ZrSiO₄(110)/NaYS₂(0001) stack
functional: ML-r2SCAN+rVV10 with HSE06 band edges
valence offset (film less substrate): -4.91 eV

Ca₂LiTe₄Y (P2/m, No. 10)
functional: ML-r²SCAN
predicted band gap: 1.32 eV

N₁₈NiTi₁₇ (P4/mmm, No. 123), (103) surface plane
functional: ML-r²SCAN
surface energy: 1.49 J/m2

junction between CdSSe (Se content 43.75%) and MgSeTe (Te content 25%) (substrate: InP(001))
functional: ML-HSE06+SOC
remark: this method failed a lab check
hole barrier from the first layer into the second: -0.14 eV

amorphous Al₁₆Sb₄Se₈₀ (at.%)
functional: ML-r2SCAN+D3
remark: a learned potential made the glass
formation energy: -0.24 eV/atom

Bi₂OSr₄ (I4/mmm, No. 139), Ge-for-Sr substitution
functional: ML-HSE
remark: further charges may be stable
transition level above valence band (0/-1): 1.03 eV

SrZr2O5 (Fddd)
functional: ML-r²SCAN
mean electron mass: 0.85 m_e

Al₄PdSi₂Y (R3̄m, No. 166)
functional: ML-r²SCAN
plasma frequency: 3.89 eV